non-crystalline GeSO (atomic ratio Ge:S:O = 45:18:37) was studied in ML-r2SCAN+D3 (remark: a learned potential made the glass), where its ΔEf equals -0.83 eV/atom.

non-crystalline GeSeS (atomic ratio Ge:Se:S = 8:39:53) was studied in ML-r2SCAN+D3 (remark: a learned potential made the glass), where its ΔEf equals 0.02 eV/atom.

amorphous Si90Ti7Mg3 oxynitride with 19% N was studied in ML-r2SCAN meta-GGA (remark: a learned potential made the glass), where its ΔEf equals -2.50 eV/atom.

Within ML-r2SCAN meta-GGA, amorphous Si71Sc29 oxynitride with 22% N (remark: a learned potential made the glass) is found to have a ΔEf of -2.65 eV/atom.

non-crystalline AsSbTeSe (atomic ratio As:Sb:Te:Se = 23:12:28:37) was studied in ML-r2SCAN+D3 (remark: a learned potential made the glass), where its ΔEf equals 0.00 eV/atom.

non-crystalline Si29.1La5.1O65.8 was studied in ML-r2SCAN meta-GGA (remark: a learned potential made the glass), where its ΔEf equals -3.03 eV/atom.

Within ML-r2SCAN meta-GGA, amorphous Al71Cr20Si9 oxide (remark: a learned potential made the glass) is found to have a ΔEf of -2.85 eV/atom.

Within ML-r2SCAN meta-GGA, 93SiO2-3.7Ta2O5-3.2Y2O3 glass (mol%) (remark: a learned potential made the glass) is found to have a ΔEf of -2.97 eV/atom.

Within ML-r2SCAN meta-GGA, amorphous Si53La42Sr5 oxynitride with 34% N (remark: a learned potential made the glass) is found to have a ΔEf of -2.64 eV/atom.

non-crystalline Ta–Ge–O–N (17.4 at.% Ta, 17.4 at.% Ge, 39.1 at.% O and 26.1 at.% N) was studied in ML-r2SCAN meta-GGA (remark: a learned potential made the glass), where its ΔEf equals -1.78 eV/atom.

65.1Al2O3-16La2O3-7.5Ta2O5-11.3SiO2 glass (mol%) was studied in ML-r2SCAN meta-GGA (remark: a learned potential made the glass), where its ΔEf equals -3.23 eV/atom.

Within ML-r2SCAN meta-GGA, non-crystalline Si25.3Ta5.9Mg1.6O67.1 (remark: a learned potential made the glass) is found to have a ΔEf of -2.92 eV/atom.

Within ML-r2SCAN+D3, non-crystalline GaSe (atomic ratio Ga:Se = 27:73) (remark: a learned potential made the glass) is found to have a ΔEf of -0.33 eV/atom.

Within ML-r2SCAN meta-GGA, amorphous Sb51La25Sr24 oxynitride with 6% N (remark: a learned potential made the glass) is found to have a ΔEf of -2.44 eV/atom.

Within ML-r2SCAN meta-GGA, amorphous As48Mg37Sr15 oxide (remark: a learned potential made the glass) is found to have a ΔEf of -2.50 eV/atom.

non-crystalline Ge23.3Sc12O64.7 was studied in ML-r2SCAN meta-GGA (remark: a learned potential made the glass), where its ΔEf equals -2.54 eV/atom.